| formula | theory | γ_int [J/m²] |
|---|---|---|
| TiIr on In2AsP(001) | ML-DFT-r2SCAN | 0.55 |
| YNi/Ge(111) interface | ML-DFT-r2SCAN | -1.18 |
| YNi on GaN(000-1) | ML-DFT-r2SCAN | 0.05 |
| LaGa2 on CdSe(000-1) | ML-DFT-r2SCAN | -0.96 |
| La4Rh3 on InGaP2(110) | ML-DFT-r2SCAN | -1.26 |
| Pd₂Si/GaN(0001) interface | ML-DFT-r2SCAN | 1.72 |
| MoIr/In₂AsP(001) interface | ML-DFT-r2SCAN | 0.99 |
| Sc₃Si₅/4H-SiC(0001) interface | ML-DFT-r2SCAN | 1.32 |
| TiGe2 on AlGaAs2(001) | ML-DFT-r2SCAN | 0.92 |
| AuAl₂/AlGaSb₂(110) interface | ML-DFT-r2SCAN | 0.77 |
| La₅Si₃/CdS(10-10) interface | ML-DFT-r2SCAN | -2.30 |
| TiCu/Si(100) interface, with segregated Mg | ML-DFT-r2SCAN | -0.14 |
| ErGa₃/SiGe(110) interface | ML-DFT-r2SCAN | 0.60 |
| Sc/InGaP₂(110) interface | ML-DFT-r2SCAN | -3.48 |
| Hf₃Rh₅/BAs(110) interface | ML-DFT-r2SCAN | 1.15 |
| RhSi on 6H-SiC(000-1) | ML-DFT-r2SCAN | 1.75 |
| V₂Ga₅/AlGaSb₂(001) interface | ML-DFT-r2SCAN | 1.10 |
| Ta₂Si/In₂AsP(001) interface | ML-DFT-r2SCAN | 0.94 |
| Cu on BP(110) | ML-DFT-r2SCAN | 1.88 |
| Mo2C on β-Ga2O3(010) | ML-DFT-r2SCAN | 2.27 |
| Ni₃Sb/AlGaN₂(0001) interface | ML-DFT-r2SCAN | 1.49 |
| Mo₃Si/InGaP₂(110) interface | ML-DFT-r2SCAN | 1.31 |
| Fe3Pt on Cd2SeTe(001) | ML-DFT-r2SCAN | 1.78 |
| LaZn/Si(111) interface, with segregated Ba | ML-DFT-r2SCAN | -0.43 |
| Li/Ga₂AsSb(110) interface | ML-DFT-r2SCAN | -2.76 |
| VRh₃/6H-SiC(0001) interface | ML-DFT-r2SCAN | 0.52 |
| VSn₂/InAlAs₂(001) interface | ML-DFT-r2SCAN | 0.72 |
| Mn5Ge3 on Ga2AsP(110) | ML-DFT-r2SCAN | 2.22 |
| CaAl₂/GaN(10-10) interface | ML-DFT-r2SCAN | 0.29 |
| Pd₃B/InAlP₂(001) interface | ML-DFT-r2SCAN | 0.30 |
| Nb₃Ga₂/c-BN(110) interface | ML-DFT-r2SCAN | 3.92 |
| MgPd on GaN(10-10) | ML-DFT-r2SCAN | 1.30 |